Estimates from a network trained on simulations for possibly hypothetical materials (not first-principles results).

We ran ML-r²SCAN with HSE06's shift on amorphous 67HfO2·33BaO (remark: a learned potential made the glass; this method failed a lab check) and found that its estimated Tauc band gap is 5.41 eV.
When amorphous 71.9SiO2·24ZrO2·4.2Ga2O3 is calculated with ML-r²SCAN with HSE06's shift (remark: a learned potential made the glass; this method failed a lab check), the estimated Tauc band gap is 5.90 eV.
When amorphous Nb17As4Te43S36 is calculated with ML-r²SCAN with HSE06's shift (remark: a learned potential made the glass; this method failed a lab check), the estimated Tauc band gap is 0.87 eV.
We ran ML-r²SCAN with HSE06's shift on amorphous Ta52Si25W23 oxide (remark: a learned potential made the glass; this method failed a lab check) and found that its estimated Tauc band gap is 4.35 eV.
When amorphous 93.6HfO2·6.4Lu2O3 is calculated with ML-r²SCAN with HSE06's shift (remark: a learned potential made the glass; this method failed a lab check), the estimated Tauc band gap is 5.48 eV.
When amorphous 56.8ZnO·24.9CaO·9.5P2O5·8.9La2O3 is calculated with ML-r²SCAN with HSE06's shift (remark: a learned potential made the glass; this method failed a lab check), the estimated Tauc band gap is 4.12 eV.
When amorphous 82.2Al2O3·13.1TiO2·4.7Ga2O3 is calculated with ML-r²SCAN with HSE06's shift (remark: a learned potential made the glass; this method failed a lab check), the estimated Tauc band gap is 4.34 eV.
We ran ML-r²SCAN with HSE06's shift on amorphous 85.2Y2O3·11.1ZrO2·3.7SrO (remark: a learned potential made the glass; this method failed a lab check) and found that its estimated Tauc band gap is 5.18 eV.
When amorphous Si22As53Te19Se6 is calculated with ML-r²SCAN with HSE06's shift (remark: a learned potential made the glass; this method failed a lab check), the estimated Tauc band gap is 1.00 eV.
We ran ML-r²SCAN with HSE06's shift on amorphous Al58Co42 oxide (remark: a learned potential made the glass; this method failed a lab check) and found that its estimated Tauc band gap is 4.08 eV.
When amorphous Cu61As19Se20 is calculated with ML-r²SCAN with HSE06's shift (remark: a learned potential made the glass; this method failed a lab check), the estimated Tauc band gap is 1.72 eV.
We ran ML-r²SCAN with HSE06's shift on amorphous Si29Te30Se41 (remark: a learned potential made the glass; this method failed a lab check) and found that its estimated Tauc band gap is 1.57 eV.